Surrogate-model predictions for real and hypothetical materials (not simulated directly):

La2Mg4InIr2Pd2 (Cmc21, No. 36) / ML-DFT-r2SCAN / modulus of rigidity 27.8 GPa
Sr14Ga42BRu7Rh2 (Pmn21, No. 31) / ML-DFT-r2SCAN / modulus of rigidity 42.8 GPa
Nb4ZnPd (P4/mcc) / ML-DFT-r2SCAN / modulus of rigidity 69 GPa
CrO3 (P212121) / ML-r2SCAN+U / modulus of rigidity 10.1 GPa
ZrTiCoPd (P3m1, No. 156) / ML-DFT-r2SCAN / modulus of rigidity 39.6 GPa
Sc4Ti3Al (P4/mmm) / ML-DFT-r2SCAN / modulus of rigidity 41.4 GPa
Ta2Mo2C3N (Cmm2) / ML-DFT-r2SCAN / modulus of rigidity 226 GPa
Ta2Ni9Al (P4/mmm) / ML-DFT-r2SCAN / modulus of rigidity 105 GPa